K6MgPa3Tl5F28 (P21/c) by ML-DFT-r2SCAN → high-frequency dielectric constant 2.5
AlOF (aluminium oxyfluoride) (Pmn2_1) by ML-DFT-HSE06 → high-frequency dielectric constant 2.5